Task: estimate the ML-r²SCAN+rVV10 with HSE06 band edges result for P212121 GeF2(100) on Pm-3m SrTiO3(100).
Answer: VBO (GeF2 relative to SrTiO3) 0.8 eV

Q: What does ML-r²SCAN+rVV10 with HSE06 band edges give for Fm-3m K2SiF6(110) on P63/mmc K3Sb(10-10), fit 2?
A: The VBO (K2SiF6 relative to K3Sb) is -7.2 eV.